Predictions of a model fitted to DFT.

Calculations on Cu<sub>2</sub>FeRh<sub>3</sub>O<sub>7</sub> (R3m) with ML-r²SCAN+U yield a hole mass of 5.4 m_e.
With ML-DFT-r2SCAN, we obtain for amorphous Sc<sub>2</sub>O<sub>3</sub>–La<sub>2</sub>O<sub>3</sub> (66 mol% Sc<sub>2</sub>O<sub>3</sub>, 34 mol% La<sub>2</sub>O<sub>3</sub>) (remark: a learned potential made the glass) a formation energy of -3.45 eV/atom.
Calculations on ML SnS<sub>2</sub> in contact with Ni(100) with ML-r²SCAN+rVV10 yield a unrelaxed work of separation of 5.74 J/m².
Calculations on amorphous SiO<sub>2</sub>–Sc<sub>2</sub>O<sub>3</sub>–SrO (61.6 mol% SiO<sub>2</sub>, 25.8 mol% Sc<sub>2</sub>O<sub>3</sub>, 12.6 mol% SrO) with ML-DFT-r2SCAN (remark: a learned potential made the glass) yield a formation energy of -3.28 eV/atom.
With ML-r²SCAN+rVV10, we obtain for PrN(100) covered by Sn(100) (remark: this method failed a lab check) a work of separation of 1.06 J/m².
With ML-DFT-r2SCAN, we obtain for amorphous In<sub>26</sub>Se<sub>51</sub>S<sub>23</sub> (at.%) (remark: a learned potential made the glass) a static dielectric constant of 15.6.
Calculations on amorphous Si9Ga10Ge43Te38 with ML-r²SCAN+D3 (remark: a learned potential made the glass) yield a formation energy of -0.01 eV/atom.
With ML-r²SCAN with HSE06 band edges, we obtain for a NiGe contact on N-terminated diamond(001) (remark: this method failed a lab check) an electron barrier of 3.18 eV.